Rough figures, taken from calculations and perturbed at random

quartz-type GeO2, P_Ge-H_i pair by approximate HSE06 -> binding energy when E_F lies at mid-gap -0.61 eV
monoclinic HfO2, In_Hf-Sr_Hf pair by approximate HSE06 (remark: the host may rearrange around In_Hf–Sr_Hf(0); the host may rearrange around Sr_Hf(0)) -> binding energy in the neutral charge state 0.36 eV
β-Ga2O3, Al replacing a Ga atom next to a Ga vacancy by approximate HSE06 (remark: Al_Ga–v_Ga(+1) can rearrange into a lower defect; Al_Ga–v_Ga can rearrange into a lower defect) -> transition level for +1/0 relative to the VBM 0.96 eV
θ-Al2O3 (C2/m), Hf on Al's site next to Si on Al's site by approximate HSE06 -> fixed-charge binding energy for Hf_Al(-1) + Si_Al(-1) → Hf_Al–Si_Al(-2) 1.44 eV
α-GaN, S_N-S_N pair by approximate HSE06 -> binding energy (positive if they attract) (Fermi level at the conduction band's bottom) -0.49 eV